Estimates, from a fitted model

Columns: ML-estimated high-frequency dielectric constant; ML-estimated bandgap [eV]; ML-estimated thermal conductivity [W/mK]
Ba2NiF6: 2.32 5.20 2.28
Hf0.88Y0.12O1.9 [Fm-3m, cubic]: 4.47 5.57 2.58
Bi2Cu2La4O11: 6.0 1.56 1.95
Rb6EuZn2As2P2: 6.0 1.08 0.80
MnTiS3: 11.3 0.85 1.76